Machine-learning estimates, not calculations

Calculations on Sn(100) in contact with Sr-ended orthorhombic perovskite-structured SrZrO3(010) with ML-r²SCAN+rVV10 (remark: this method failed a lab check: a work of adhesion's change between two substrates) yield a work of separation of 0.73 J m-2. Calculations on Ni3Sn4(100) on a ScPt3(100) substrate with ML-r²SCAN+rVV10 yield a work of separation of 3.47 J m-2. With ML-r²SCAN+rVV10, we obtain for P63/mmc Nb2GaC(0001) on Pnnm RuP2(101) (remark: this method failed a lab check: work of separation) a work of separation of 4.61 J m-2. Calculations on WSi2(110) on a Nb3Sn(100) substrate with ML-r²SCAN+rVV10 yield a work of separation of 3.64 J m-2. With ML-r²SCAN+rVV10, we obtain for TiO(20-1) on a cubic CdSe(100) substrate (remark: this method failed a lab check: work of separation) a work of separation of 1.47 J m-2. With ML-r²SCAN+rVV10, we obtain for R-3c IrF3(10-14) on R-3c AlF3(10-14) a work of separation of 2.88 J m-2. Calculations on ScNbO4(110) on a KI(100) substrate with ML-r²SCAN+rVV10 yield a work of separation of 0.33 J m-2. With ML-r²SCAN+rVV10, we obtain for C2/m CoGe(100) on C2/m NbSb2(10-1) a work of separation of 2.38 J m-2. With ML-r²SCAN+rVV10, we obtain for P-62m Pd2Si(10-10) on Pnma Ni2Si(101) a work of separation of 3.27 J m-2. With ML-r²SCAN+rVV10, we obtain for Sr(0001) on a cubic HfO2(110) substrate (remark: this method failed a lab check: work of separation) a work of separation of 1.33 J m-2. With ML-r²SCAN+rVV10, we obtain for Ir4Si5(001) on a rhombohedral InSe(0001) substrate (remark: this method failed a lab check: work of separation) a work of separation of 0.59 J m-2. Calculations on CaZrO3(010) on a ScF3(100) substrate with ML-r²SCAN+rVV10 yield a work of separation of 1.3 J m-2.